formula	space group	system	theory	result
Sr3Te2O9	P63/mmc	at 300 K	ML-r²SCAN	volumetric heat capacity at constant volume 2.26 MJ/(m³ K)
Hf2AuAl3	R-3m	-	ML-r²SCAN	Poisson ratio (ν) 0.225